# Properties predicted by machine learning for materials that may not exist

[ML-r2SCAN+rVV10] ScZr2As2 in P4/mbm: estimated electronic band gap = 0.00 eV
[ML-r2SCAN+rVV10] P6₃/mmc NiSb(10-11)/Pmn2₁ Te₂SO₇(010) interface (remark: this method failed a lab check): work of separation per unit area = 0.34 J/m2
[ML-r2SCAN+rVV10] Rb₅H₅C₈N₈O₈F₂ in No. 2 (remark: without LO-TO splitting): ω_max(Γ) = 3354 1/cm
[ML-r2SCAN+rVV10] P6₃/mmc Hf(0001)/P-6m2 MoC(11-20) interface (remark: this method failed a lab check): work of separation per unit area = 5.22 J/m2